Please note that all values here are machine-learned estimates of the indicated method's results, not actual calculations or measurements. Some random noise has been added.

Method: ML-estimated HSE06; property: binding energy (positive if they attract) (between neutral defects); structure: a Cu–S defect pair (Cu_Zn–S_O) in wurtzite zinc oxide (P63mc, no. 186); value: about 0.9 eV.
At the ML-estimated r2SCAN+rVV10 level, the relaxed work of separation (impurity left on the energetically preferred surface) for the NiAl(110)/CoSi₂(111) stack with 0.12 ML of B between the layers (remark: this method has passed no lab check, and failed one on pairs that react) is 2.9 J m⁻².
At the ML-estimated HSE06 level, the binding energy Eb (energy released on pairing) for neutral pair from neutral constituents for a S–N defect pair (S_Se–N_i) in 2H-WSe2 is 0.47 eV.
Property: relaxed work of adhesion; system: Pd(001) in contact with MoO₂(100) across an interface containing a sheet density of 8.5e14 Al atoms per cm² (remark: this method has passed no lab check, and failed one on pairs that react); ML-estimated r2SCAN+rVV10 value: 2.3 J m⁻².
For an Alᵢ-Ti_Si pair in diamond cubic Si, ML-estimated HSE06 gives the binding energy (positive if they attract) (between neutral defects) as 1.8 eV.
The ML-estimated HSE06 prediction for the E_bind (> 0 is attractive) for neutral defects of Ti on Ga's site next to interstitial Ni in zinc-blende GaP (F-43m) is 0.8 eV.
Entry for Te on O's site next to interstitial Na in theta-Al2O3 (C2/m): ML-estimated HSE06 complex binding energy (positive means attraction) for neutral pair from neutral constituents = about -0.3 eV.
The ML-estimated r2SCAN prediction for the segregation energy (energy change on moving the dopant from inside the semiconductor to its most stable interface site) of interstitial O placed at the CaGe-on-Si(001) interface (remark: an idealized interface) is -2.3 eV.
